About these data: all values are estimated by a machine-learned model of the named method and are neither calculated nor measured. Some random noise has been added.

The ML-HSE06 prediction for the pairing energy (isolated neutral defects minus neutral pair, positive if bound) of the nearest-neighbour pair of substitutional N on the Ge site and interstitial N in SiGe (F-43m) is 2.62 eV.
For Br on the Si sublattice next to a single O atom replacing Si in SiGe, the ML-HSE06 binding energy (energy released when two neutral defects form a neutral pair) is 1.9 eV.
The neutral-interstitial binding energy that ML-HSE06 assigns to the Cr_i defect bound to a single BeV defect in silicon is 3.0 eV.
Estimated neutral-state binding energy for Se on the Si sublattice and a single Au interstitial side by side in SiGe, ordered as zinc blende (the real alloy is random) (ML-HSE06): 1.1 eV.
Evaluating the pair binding energy for the Zr_Ge substitutional defect next to a single Sb atom replacing Ge in SiGe, ordered as zinc blende (the real alloy is random) (remark: all defects neutral) with ML-HSE06 gives 1.1 eV.
The neutral complex binding energy for interstitial Zn in the first coordination shell of interstitial Cu in SiGe, according to ML-HSE06, is about 0.6 eV.
In the ML-HSE06 description of an interstitial Zr atom next to the Ag_Si substitutional defect in SiGe (F-43m) (remark: all defects neutral), the pair binding energy is 2.15 eV.
ML-HSE06 | a cluster of four N substituted next to a vacancy in Ge with the Ag_i defect attached | attachment energy (one extra neutral interstitial joining a neutral cluster, positive if bound) | 2.6 eV
Going by ML-HSE06, the binding energy of the added interstitial for an interstitial C atom bound to a vacant site bordered by one P in substitutional positions in Ge (remark: all defects neutral) should be about 3.39 eV.
Checked the ML-HSE06 defect binding energy (pair and separate parts all uncharged, positive means bound) for an extra vanadium atom between lattice sites with the C-on-Ge substitution as its nearest neighbour in Ge (Fd-3m) and got 1.3 eV.
Modelling a dopant-vacancy complex of composition As3SiV in germanium (remark: all defects neutral) with ML-HSE06, one finds that the total cluster binding energy is 4.7 eV.
For the interstitial binding energy (relative to the existing neutral cluster and a distant neutral interstitial, positive if bound) of a single Ta interstitial attached to the vacancy-dopant cluster Al4V in germanium, ML-HSE06 yields 2.84 eV.
Result for an extra Fe atom between lattice sites next to B occupying one Ge site in SiGe, ordered as zinc blende (the real alloy is random), ML-HSE06 level, association energy (energy released on pairing, with all species neutral): 1.55 eV.
For the trapping energy (energy released when the neutral cluster binds one more neutral interstitial) for a vacancy with three Mg on neighbouring lattice sites in Ge (Fd-3m) after capturing one Zr atom in an interstitial position, the ML-HSE06 value is about 2.56 eV.
Entry for SiGe (F-43m) containing an extra vanadium atom between lattice sites and the Be-on-Ge substitution as nearest neighbours (remark: all defects neutral): ML-HSE06 pair binding energy = 2.06 eV.
